Approximate values: calculated results with some random noise added.

Entry for La(001) on TiSi-terminated Ti₅Si₃(0001): approximate r2SCAN+rVV10 work of separation = about 2.5 J/m².
Based on approximate HSE, the migration barrier (in all three dimensions) for Mg interstitial migration in zincblende ZnTe (+2 charge state) is estimated at about 0.25 eV.
Approximate r2SCAN+rVV10 predicts the work of separation for the Pnma ZrPtGe(001)/Pnnm Pd₂B(110) interface to be 3.1 J/m².
Applied to Te_Ge or Te_Si at the Si₀.₅Ge₀.₅/Ge(001) heterointerface (1.55×10¹⁴ per cm²) (remark: the alloy is an ordered stand-in), approximate r²SCAN gives the energy relative to the main interface site (in place of Si, in the second atomic layer of Si0.5Ge0.5) as 0.07 eV.
With the approximate r²SCAN functional, the activation energy of diffusion for Mo migration by the vacancy mechanism in Ru (P63/mmc, hcp, on Ru's site, paired with a vacancy of Ru) works out to about 5.05 eV.
The approximate HSE prediction for the metastable transition level below conduction band (+4/+3) of Mg on Ga's site next to S on O's site in β-Ga2O3 (C2/m) is 3.56 eV.
Approximate r²SCAN segregation energy per defect for the Co Σ27(115) GB with two H interstitials (sites 1 and 3) and P substituting for Co at the compressed site: -0.51 eV.
If you need the binding energy (positive if they attract) (between neutral defects) for Ge on Al's site next to Hf on Al's site in wurtzite AlN (P63mc), approximate HSE gives 1.8 eV.
For a complex of F substituting for O and Mg substituting for Ti in tetragonal SrTiO₃ (remark: sensitive to the host's soft mode; the perfect host can distort, which the reference lacks), we find the approximate HSE binding energy (positive if they attract) (Fermi level at mid-gap) to be about 0.0 eV.
Next is interstitial Cu at the GaP/Si(001) interface (1.69×10¹⁴ per cm²), where approximate HSE puts the segregation energy (from the interior of Si) at -0.03 eV.
What does approximate HSE give for the binding energy (positive if they attract) (Fermi level at the conduction band's bottom) of a complex of C substituting for P and the In vacancy in ZB InP (remark: C_P–v_In can rearrange into a lower defect; v_In can rearrange into a lower defect)? about -0.49 eV.
Our approximate r2SCAN with HSE06 band edges estimate of the hole barrier for ZnO(0001̄) covered by Pd₃Pb (remark: this method failed its lab check) is about 1.94 eV.
For reference, the approximate HSE migration barrier (in all three dimensions) for diffusion of B-site Zr via B vacancies in zincblende BN (-2 charge state) is 5.01 eV.
For monolayer BiTeCl stacked on monolayer WSe₂ (remark: unreliable, as it has next to no gap), the electron barrier from the lower sheet into the upper expected from approximate r2SCAN+rVV10 with HSE06 band edges is -1.71 eV.
Q: What is the approximate HSE transition level above valence band (+1/0) for a complex of substitutional C and a H interstitial defect in diamond cubic Si? A: -0.08 eV.
Approximate PBE0 transition level above valence band (-1/-3) for a complex of In substituting for Hf and Sn substituting for Hf in monoclinic HfO₂: about 5.18 eV.
The segregation energy from the bulk for Sb substituting for Si in plane 1 (site 1, 1 Ti, 2 Ge and 2 Si neighbors) of the amorphous Ti₀.₅₀(Si,Ge)0.50/Si₀.₅Ge₀.₅ interface (wide sample 3), according to approximate r2SCAN (VASP, relaxed), is about -0.34 eV.
